Machine-learning estimates, not calculations

Compound; Method; Remark; Work of separation [J/m²]
bcc Li (100)/zinc-blende AlSb (110); estimated r²SCAN+rVV10; this method failed a lab check: work of separation; 1.46
Pnma Ir2Si(001) on R-3m Sr3P2O8(01-15); estimated r²SCAN+rVV10; this method failed a lab check: work of separation; 0.92
Pbam Ru5Si3(010) on Cmcm NiB(111); estimated r²SCAN+rVV10; -; 3.54
orthorhombic ThS2 (100)/cubic BaZrO3 (110); estimated r²SCAN+rVV10; -; 1.14
film of Ru (0001) on Sr-terminated SrVO3 (001) (cubic perovskite structure); estimated r²SCAN+rVV10; this method has passed no lab check, and failed one on pairs that react; 1.27
Fm-3m Pd(100) on Pna21 BeSiN2(100); estimated r²SCAN+rVV10; this method failed a lab check: work of separation; 2.77
rhombohedral Bi (0001)/orthorhombic Sr2Nb2O7 (010); estimated r²SCAN+rVV10; this method failed a lab check: work of separation; 0.33
cubic RbHgF3 (100)/trigonal Ho2O2Se (0001); estimated r²SCAN+rVV10; -; 1.28
cubic LaZn (110)/monoclinic Pd7Se2 (001); estimated r²SCAN+rVV10; -; 3.2
bcc Cs (110)/fcc Cu (111); estimated r²SCAN+rVV10; -; 0.96
tetragonal Ti5Se4 (100)/tetragonal ZrAl3 (101); estimated r²SCAN+rVV10; -; 1.38
I-42m Cu2CdSnS4(001) on Fd-3m C(100); estimated r²SCAN+rVV10; -; 2.03
Fm-3m InTe(111) on Pmn21 TaIrTe4(001); estimated r²SCAN+rVV10; -; 0.41
antiperovskite Ti3AlN (110)/orthorhombic Sr2SnS4 (100); estimated r²SCAN+rVV10; this method failed a lab check: work of separation; 1.8
I4/mmm Ba2SnO4(001) on P-62m CaAgAs(10-10); estimated r²SCAN+rVV10; -; 1.04
La(111) on InTaO4(010) (wolframite structure); estimated r²SCAN+rVV10; this method failed a lab check: a work of adhesion's change between two substrates; 2.77
cubic MgPd (110)/fcc Co (111); estimated r²SCAN+rVV10; -; 3.12
I4/mmm ZrH2(112) on P63/mmc CuS(0001); estimated r²SCAN+rVV10; -; 2.5
orthorhombic Ni3B (010)/hexagonal Pt2B (0001); estimated r²SCAN+rVV10; -; 4.42
trigonal Co2AlSi2 (0001)/tetragonal CuAu (001); estimated r²SCAN+rVV10; -; 3.36
L12 HfIr3 (110)/cubic ZnSe (110); estimated r²SCAN+rVV10; this method failed a lab check: work of separation; 2.52
P6/mmm LaCu2(10-11) on P63/mmc Ti(0001); estimated r²SCAN+rVV10; -; 2.93
Pnma BiF3(101) on P4/n SrBr2(110); estimated r²SCAN+rVV10; -; 0.64
bcc K (110)/tetragonal CuGaS2 (110); estimated r²SCAN+rVV10; this method failed a lab check: work of separation; 1.35